non-crystalline aluminum silicon oxynitride (Si/(Al+Si) = 0.46, N/(N+O) = 0.72)
functional: ML-r2SCAN+rVV10
remark: a learned potential made the glass
formation energy: -1.71 eV/atom